# Predictions of a model fitted to DFT for materials that may not exist (not calculations)

When a-SiScOxNy (Si:Sc = 90:10, O:N = 91:9) is calculated with ML-r2SCAN (remark: a learned potential made the glass), the estimated band gap including tail states is 3.85 eV.
When the cubic Ca (100)/tetragonal PrOBr (001) contact is calculated with ML-r2SCAN+rVV10 with HSE06 band edges (remark: this method failed a lab check; 4f levels left out), the electron Schottky barrier is 0.54 eV.
When the CuBe3GaO5 (01-12) surface (No. 156) is calculated with ML-r2SCAN+rVV10, the ionization potential (IP) is 4.59 eV.
We ran ML-r2SCAN+rVV10 on cubic InP (111)B covered by fcc Au (111) (remark: this method failed a lab check) and found that its separation work is 1.61 J/m^2.
We ran ML-r2SCAN+rVV10 on a-S25Se46Si16Te13 (remark: a learned potential made the glass) and found that its Young's modulus E is 12.6 GPa.
When an aluminum-on-silicon substitution (Al_Si) in Ge2SiO6 (No. 15) (under the most favorable growth conditions for the defect) is calculated with ML-r2SCAN with HSE06 band edges (remark: further charges may be stable), the formation energy (EF = Eg/2) is 1.09 eV.
We ran ML-r2SCAN+rVV10 with HSE06 band edges on R-3m CuInO2(01-12) on P42/mnm SnO2(100), fit 3 and found that its valence band lineup (film measured from the substrate) is 2.29 eV.
When a chlorine-on-oxygen substitution (Cl_O) in In6WO12 (No. 148) is calculated with ML-r2SCAN with HSE06 band edges (remark: further charges may be stable), the (0/+) defect level above the top of the valence band is 3.59 eV.
When AlGa3Pd6O18 (No. 17) is calculated with ML-HSE06 with spin-orbit coupling where it matters, averaged at 300 K, over all directions, the average hole effective mass (HSE06) is 5.1 m₀.
We ran ML-r2SCAN on ThPd7Cu4 (No. 2) and found that its estimated band gap is 0.00 eV.
We ran ML-r2SCAN+rVV10 on amorphous Ta37Hf32Al31 oxide (remark: a learned potential made the glass) and found that its density is 7.26 g/cm^3.
When Ba12Ni17Mo2O45 (P1) is calculated with ML-r2SCAN+U, the conduction-band effective mass is 17.6 m₀.
We ran ML-r2SCAN+rVV10 on the ZnMgBi2 (1 0 1) surface (No. 122) and found that its E_surf is 0.48 J/m^2.
When antisite oxygen on the fluorine sublattice (O_F) in Na5La4Si4O16F (No. 82) (under the most favorable growth conditions for the defect) is calculated with ML-r2SCAN with HSE06 band edges (remark: further charges may be stable), the formation energy (EF = Eg/2) is -0.42 eV.
We ran ML-r2SCAN with hybrid band edges on the amorphous Ti0.4Zr0.6S2/GaN insulator-semiconductor interface (remark: a learned potential made the glass; this method failed a lab check) and found that its CBO (barrier for electrons) is 0.61 eV.
We ran ML-r2SCAN+rVV10 on amorphous Bi42Zr31Al27 oxide (remark: a learned potential made the glass) and found that its density is 6.51 g/cm^3.
We ran an ML model of a learned potential on a-Se67Si33 and found that its density is 3.01 g/cm^3.
When Ca2Rh3IrP4 (No. 115) is calculated with ML-r2SCAN, quasi-harmonic to first order, the r2SCAN-calculated average linear thermal expansivity at T = 300 K is 10.8 ×10⁻⁶ K⁻¹.
We ran ML-HSE06+D3 on Ba2AsF (No. 61) and found that its estimated band gap is 1.74 eV.
When Dy2TlSbTe2Se3 (R-3m) is calculated with ML-HSE06, the optical permittivity ε_opt is 10.3.
When the amorphous NbLaO4/GaN insulator-semiconductor interface is calculated with ML-r2SCAN with hybrid band edges (remark: a learned potential made the glass; this method failed a lab check), the CBO (barrier for electrons) is 1.38 eV.
When the KAgTe (1 1 0) surface (No. 129) (from the bulk band edges) is calculated with ML-r2SCAN+rVV10, the ionization potential (IP) is 4.06 eV.
We ran ML-r2SCAN on V5CdB6PS2 (P3m1) and found that its plasma energy is 2.77 eV.
We ran ML-r2SCAN+rVV10 on amorphous Si96Al4 oxynitride with 64% N (remark: a learned potential made the glass) and found that its density is 2.86 g/cm^3.
We ran ML-r2SCAN+rVV10 with HSE06 band edges on cubic GaAs (111)B with an orthorhombic Al4CO4 (010) overlayer and found that its valence band lineup (film measured from the substrate) is -2.99 eV.
When Bi3Tl on amorphous Al2O3 is calculated with ML-r2SCAN (remark: a learned potential made the glass), the ideal work of separation with unrelaxed surfaces is 0.26 J/m^2.
We ran ML-r2SCAN on BaPd2Bi (No. 59) and found that its shear modulus is 16.3 GPa.
We ran ML-r2SCAN+rVV10 on bilayer TiGeTe (remark: this method failed a lab check) and found that its interfacial work of separation is 0.462 J/m^2.
We ran ML-HSE06 with spin–orbit coupling on an Al0.25Ga0.75As0.0625Sb0.9375/Ga0.1875Al0.8125Sb heterostructure on ZnSe0.4375Te0.5625(001) (remark: this method failed a lab check) and found that its conduction band lineup (second layer measured from the first layer) is -0.10 eV.
We ran ML-r2SCAN+rVV10 on WAs2Te2 (R3m) (at 300 K) and found that its kL (no isotope scattering) is 15.2 W/(m K).
When a β-In0.5Al1.5O3/β-Ga1.25Al0.75O3 heterostructure on β-In0.25Ga1.75O3(010) is calculated with an ML model of a dielectric-dependent hybrid with spin–orbit coupling (remark: this method failed a lab check), the valence band lineup (first layer measured from the second layer) is -0.29 eV.
We ran ML-HSE06 on Mg2CdSb2 (P4/ncc) and found that its estimated band gap is 0.75 eV.